These calculated values have been blurred a little, so none is exact

approximate HSE06 run on α-quartz SiO2, nearest-neighbor pair of a H_i interstitial and a N atom occupying an O site finished: binding energy of the 0 complex = 3.28 eV
approximate HSE06 run on wurtzite AlN, nearest-neighbor pair of substitutional zirconium on the aluminum sublattice and a zirconium atom occupying an aluminum site finished: neutral-state association energy = 0.77 eV
approximate HSE06 run on wurtzite GaN (P63mc), nearest-neighbour pair of one Ca atom in place of a host Ga atom and an interstitial Be atom finished: binding energy (Fermi level at the valence band's top) = 1.45 eV
approximate HSE06 run on alpha-quartz GeO2 (P3121), Al occupying one Ge site with interstitial H as its nearest neighbour finished: binding energy (attraction positive) for Al_Ge(-1) + H_i(+1) → Al_Ge–H_i(0) = 0.92 eV
approximate HSE06 run on monoclinic HfO2, nearest-neighbour configuration of one Sn atom in place of a host Hf atom and the Ta-on-Hf substitution finished: complex binding energy with E_F at the host's own trapped hole's level = -0.18 eV
approximate HSE06 run on sinoite (Si2N2O), Al_Si substitutional defect and C on the N sublattice on neighbouring sites finished: charge-conserving binding energy for Al_Si(-1) + C_N(0) → Al_Si–C_N(-1) = -0.58 eV
approximate HSE06 run on zinc-blende BAs, first-neighbour pair formed by the B vacancy and Si occupying one B site finished: binding energy evaluated at the valence band's top = 0.13 eV
approximate HSE06 run on BN (F-43m), C substituting for N adjacent to Mg at a site normally held by B finished: pair binding energy (C_N(+1) + Mg_B(0) → C_N–Mg_B(+1)) = 1.84 eV
approximate HSE06 run on HfZrO4 (Pc), nitrogen substituting for oxygen paired with scandium on the hafnium site, an ordered alloy finished: reaction energy gain for N_O(-1) + Sc_Hf(-1) → N_O–Sc_Hf(-2) = -0.58 eV
approximate HSE06 run on alpha-BeO, Li on Be's site next to a vacancy of Be (remark: Li_Be–v_Be can rearrange into a lower defect) finished: reaction energy gain for Li_Be(-1) + v_Be(0) → Li_Be–v_Be(-1) = 0.44 eV
approximate HSE06 run on 4H-SiC, nearest-neighbour configuration of the B_Si substitutional defect and F at a site normally held by C finished: binding energy of the pair in charge state +2 = 3.34 eV
approximate HSE06 run on B4 ZnO, substitutional Ag on the Zn sublattice paired with Al in place of one Zn atom finished: binding energy (positive if they attract) (Ag_Zn(0) + Al_Zn(+1) → Ag_Zn–Al_Zn(+1)) = 0.06 eV
approximate HSE06 run on c-Si, In at a Si site next to a Si interstitial finished: binding energy in the neutral charge state = 1.25 eV
approximate HSE06 run on bixbyite In2O3, complex of Mg on the In site and the O vacancy finished: complex binding energy for total charge +2 = 0.35 eV
approximate HSE06 run on hafnon, HfSiO4, Si on Hf's site next to Y on Hf's site (remark: the host may rearrange around Si_Hf–Y_Hf(+1); the host may rearrange around Si_Hf(+2)) finished: defect-pair binding energy for Si_Hf(+2) + Y_Hf(-1) → Si_Hf–Y_Hf(+1) = 0.79 eV
approximate HSE06 run on germanium, substitutional Al on the Ge site next to Al at a site normally held by Ge finished: binding energy (attraction positive) for Al_Ge(-1) + Al_Ge(-1) → Al_Ge–Al_Ge(-2) = -0.65 eV